Compound & Functional & Remark & Unrelaxed work of separation [J/m²] \\
\hline
LaW on amorphous SiO2 & ML-DFT (r2SCAN) & a learned potential made the glass & 2.36 \\
Sb3Tl on amorphous HfO2, with 4.5 O/nm² at the interface & ML-DFT (r2SCAN) & a learned potential made the glass & 2.13 \\
crystalline Ag3Ti on amorphous Al2O3, with 4.5 O/nm² at the interface & ML-DFT (r2SCAN) & a learned potential made the glass & 2.80 \\
MnTa on amorphous Al2O3, with 4.5 O/nm² at the interface & ML-DFT (r2SCAN) & a learned potential made the glass & 2.44 \\
Ga3Y on amorphous Al2O3, with 7 O/nm² at the interface & ML-DFT (r2SCAN) & a learned potential made the glass & 2.84 \\
crystalline Ta3SrAl4 on amorphous ZrO2 & ML-DFT (r2SCAN) & a learned potential made the glass & 2.72 \\
largely disordered Zr3Os on amorphous Al2O3 & ML-DFT (r2SCAN) & a learned potential made the glass & 3.96 \\
YAg on amorphous SiO2 & ML-DFT (r2SCAN) & a learned potential made the glass & 2.41 \\